{"compound": "non-crystalline In38Se33Te29", "method": "ML-r²SCAN+rVV10", "remark": "a learned potential made the glass", "formation energy [eV/atom]": -0.41}
{"compound": "InGaAs2(110) covered by TaNi2", "method": "ML-r²SCAN with HSE06 band edges", "remark": "this method failed a lab check", "electron barrier [eV]": -0.13}
{"compound": "trigonal C10H7F2ZnO2", "space_group": "P-3m1", "method": "ML-r²SCAN+rVV10", "mean electron mass [electron masses]": 4.0}
{"compound": "monoclinic CaF40Mg7Sb8", "space_group": "Cc", "method": "ML-DFT-r2SCAN", "hole mass [m_e]": 16.5}
{"compound": "tetragonal AsAuGa2Se2(116)", "space_group": "I-4m2", "system": "from the bulk band edges", "method": "ML-DFT-HSE06", "ionization potential [eV]": 5.35}
{"compound": "orthorhombic HfO6Pt2(110)", "space_group": "Pbcn", "method": "ML-r²SCAN+rVV10", "ionization potential [eV]": 6.36}
{"compound": "Ta3Ag10Ge4Te6", "space_group": "C2/c", "method": "ML-DFT-r2SCAN", "bulk modulus [GPa]": 61}
{"compound": "tetragonal AlAs4Pt3Sb2", "space_group": "P-4m2", "method": "ML-DFT-r2SCAN", "shear modulus [GPa]": 33.7}
{"compound": "non-crystalline Hf0.81Al0.12Y0.07O1.27N0.423", "method": "ML-DFT-r2SCAN", "remark": "a learned potential made the glass", "static dielectric constant": 20.7}
{"compound": "V2C on InP(110)", "method": "ML-r²SCAN with HSE06 band edges", "remark": "this method failed a lab check", "electron barrier [eV]": 0.27}
{"compound": "rhombohedral BaBi2Sc", "space_group": "R3m", "method": "ML-r²SCAN+rVV10", "energy of formation [eV per atom]": -0.89}
{"compound": "Sc4AsTe4", "space_group": "C2/m", "system": "neutral As vacancy, As-rich", "method": "ML-DFT-r2SCAN", "defect formation energy [eV]": 4.11}